ML-r²SCAN+rVV10 predicts that SiCN:H glass (12 at.% Si, 68 at.% C, 5 at.% N and 15 at.% H, density 2.309 g/cm³) (remark: a learned potential made the glass) has an energy of formation ΔEf of 0.29 eV atom⁻¹.

ML-r²SCAN and r²SCAN+rVV10 gives K2Th2Sc3Al3Se14 (Ibam) a static k value of 14.8.

ML-DD-RSH-CAM predicts that the point defect Nb_i in aluminium niobate (AlNbO4) (P2/c) (remark: further charges may be stable) has a (0/-1) defect level above the top of the valence band of 4.87 eV.

ML-r²SCAN with HSE06's shift gives amorphous Y68P17Ba15 oxynitride with 34% N (remark: a learned potential made the glass; this method failed a lab check) a predicted Tauc-plot optical bandgap of 3.48 eV.

ML-r²SCAN+rVV10 predicts that SrYAsSe (R3m) has a hole effective mass of 0.50 m_0.

ML-r²SCAN and r²SCAN+rVV10 gives NaTa2InGe2S10 (P21/m) a static k value of 16.5.

ML-r2SCAN meta-GGA predicts that the (31-1) surface of Ba5Sr5Mg2 (C2/m) has a workfunction of 2.54 eV.

ML-r2SCAN meta-GGA predicts that the (100) surface of Ag2HgSnSe4 (I-4) has a γ_surf of 0.34 J/m^2.

ML-HSE06 with spin–orbit coupling gives Zn0.3125Cd0.6875Se/GaAs0.8125Sb0.1875, pseudomorphic on InP(001) (remark: this method failed a lab check) a conduction band offset (second layer relative to the first layer) of 0.13 eV.

ML-r2SCAN meta-GGA gives Sm2MoSb4 (P4/mmm) a bulk modulus K of 73 GPa.

an ML model of a learned potential gives SiAsSe glass (atomic ratio Si:As:Se = 12:22:66) a ρ_mass of 3.77 g/cc.

ML-r²SCAN with HSE06 band edges predicts that the MgY/Si (001) interface, with Zn segregated at the interface (remark: this method failed a lab check) has a Schottky barrier to the conduction band of 0.16 eV.

ML-r²SCAN+rVV10 predicts that the (012) surface of Te15Pd8 (I212121) has a γ_surf of 0.55 J/m^2.

ML-r2SCAN meta-GGA predicts that the (4-2-23) surface of MgTi6Ru7 (R-3) has a γ_surf of 2.85 J/m^2.

ML-r2SCAN meta-GGA gives CaZn8 (R3m) a bulk modulus K of 73 GPa.

ML-r2SCAN meta-GGA gives HfCo49Ge30 (Pmmm) a bulk modulus K of 181 GPa.

ML-r2SCAN meta-GGA gives Cs2KRe2AgF12 (P-31c) a hole effective mass of 40 m_0.

ML-r2SCAN meta-GGA predicts that the (1 1 0) surface of Ta3BeB3 (Cmcm) has a workfunction of 4.24 eV.

ML-r²SCAN+U gives AlMoO3 (R3c) a bulk modulus K of 218 GPa.

an ML model of a dielectric-dependent hybrid with spin–orbit coupling predicts that β-AlGaO3/β-AlIn0.25Ga0.75O3 on β-Al0.75In0.5Ga0.75O3(−201) (remark: this method failed a lab check) has a conduction band offset (second layer relative to the first layer) of -0.13 eV.

ML-r2SCAN meta-GGA predicts that BiAsSe glass (atomic ratio Bi:As:Se = 49:11:40) (remark: a learned potential made the glass) has a static dielectric constant of 32.9.

ML-r2SCAN meta-GGA predicts that a dilute Ir solute in Mo (Im-3m) has an impurity solution energy relative to its pure element of 0.34 eV.

ML-HSE06 hybrid DFT gives the (0 1 0) surface of Cs3NaV2O7 (C2221) (from the bulk band edges) an ionisation energy of 5.45 eV.

ML-r2SCAN meta-GGA gives Ni3RhSi4 (P21/m) a plasma energy of 4.24 eV.

ML-r2SCAN meta-GGA gives the (0 0 1) surface of ScS3 (P-421m) an ionisation energy of 6.07 eV.

ML-r2SCAN meta-GGA gives Mg–Sr–Sc–O glass (29 at.% Mg, 16.7 at.% Sr, 3.4 at.% Sc and 50.9 at.% O) (remark: a learned potential made the glass) a per-atom formation energy of -2.82 eV atom⁻¹.

ML-r²SCAN+U predicts that InTaO4 (C2/m) (remark: without LO-TO splitting) has a highest phonon wavenumber at q = 0 (without LO–TO splitting) of 918 1/cm.

ML-r2SCAN meta-GGA gives Sr2Li3Ga4Pd3 (P2) a predicted VBM–CBM gap of 0.00 eV.

ML-r2SCAN meta-GGA predicts that the (1 0 1) surface of Sm2Pd5Cu5 (Pmmm) has a workfunction of 4.07 eV.

ML-HSE06 with spin-orbit coupling predicts that HgBeTe2 (C2) has a predicted VBM–CBM gap of 1.54 eV.

ML-r²SCAN+rVV10 with HSE06 band edges predicts that NaCl (100) on top of YOF (0001) has a valence band offset (film relative to the substrate) of -0.24 eV.

ML-r²SCAN+U predicts that Ni2MnTi3(PO4)6 (P1) has an electron effective mass m* of 33 m_0.